ML estimates (not first-principles results)

compound; space group; method; θD [K]
hexagonal YNb7Al3Mo11; P-6m2; ML-r2SCAN meta-GGA; 382
orthorhombic MgAl12Sn2Pd8; Cmcm; ML-r2SCAN meta-GGA; 348
orthorhombic ordered Ge3Mo0.4W0.6N4; Cmme; ML-r2SCAN meta-GGA; 515
Ca3YPd; Pmn21; ML-r²SCAN+rVV10; 209
tetragonal Mg4IrPd3; P4/mmm; ML-r2SCAN meta-GGA; 322
rhombohedral Ta2Ti2NF8; R3m; ML-r2SCAN meta-GGA; 299
Y4AlSe3; Cmmm; ML-r²SCAN+rVV10; 326
Cs2Te; P42/mnm; ML-r²SCAN+rVV10; 102
CaGeF4; I4/mcm; ML-r²SCAN+U; 397
triclinic Th15Zr30As2N3; P-1; ML-r2SCAN meta-GGA; 255
Tb4Hf9Zr2Ga3; Pmm2; ML-r2SCAN meta-GGA; 240
monoclinic C8H12Br2Se; C2/c; ML-r²SCAN+rVV10; 234
monoclinic ordered Mg0.5Zn0.5Se0.5S0.5; Pm; ML-r²SCAN+rVV10; 297
orthorhombic LiIr6Si5; Immm; ML-r2SCAN meta-GGA; 379
AgBi3Te5; P3m1; ML-r²SCAN+rVV10; 147
orthorhombic Al5Rh; Cmmm; ML-r2SCAN meta-GGA; 448